According to ML-DFT-r2SCAN, orthorhombic Ca2FeInO5 (space group Cmc21) (remark: without LO-TO splitting) has a highest optical phonon frequency at Γ of 662 1/cm.
At the ML-DFT-r2SCAN level, trigonal Mo2O8Zr (space group P-3m1) (remark: without LO-TO splitting) shows a highest optical phonon frequency at Γ of 1016 1/cm.
At the ML-r2SCAN+rVV10 level, orthorhombic As6Sr5V3 (space group Cmcm) (remark: without LO-TO splitting) shows a highest optical phonon frequency at Γ of 310 1/cm.
According to ML-DFT-r2SCAN, trigonal O6Pt2Sr3 (space group P-3) (remark: without LO-TO splitting) has a highest optical phonon frequency at Γ of 658 1/cm.
At the ML-DFT-r2SCAN level, Ir3AsSe7 (space group R3) (remark: without LO-TO splitting) shows a highest optical phonon frequency at Γ of 269 1/cm.
According to ML-r2SCANh, triclinic F6H5NaOTiTl4 (space group P-1) (remark: without LO-TO splitting) has a highest optical phonon frequency at Γ of 3016 1/cm.
At the ML-B3LYP level, trigonal Ge2O6Sn (space group P-31m) (remark: without LO-TO splitting) shows a highest optical phonon frequency at Γ of 771 1/cm.
According to ML-DFT-r2SCAN, orthorhombic LaN9Th6 (space group Cmcm) (remark: without LO-TO splitting) has a highest optical phonon frequency at Γ of 640 1/cm.
At the ML-DFT-r2SCAN level, cubic Cs2F6GaK (space group Fm-3m) (remark: without LO-TO splitting) shows a highest optical phonon frequency at Γ of 508 1/cm.
At the ML-DFT-r2SCAN level, MgBe2Cd3S6 (space group P4/m) (remark: without LO-TO splitting) shows a highest optical phonon frequency at Γ of 568 1/cm.
At the ML-DFT-r2SCAN level, orthorhombic Ca7N6Si (space group Pbcn) (remark: without LO-TO splitting) shows a highest optical phonon frequency at Γ of 766 1/cm.
According to ML-r2SCAN+rVV10, monoclinic Ag2CdSe3SiTe (space group P21) (remark: without LO-TO splitting) has a highest optical phonon frequency at Γ of 418 1/cm.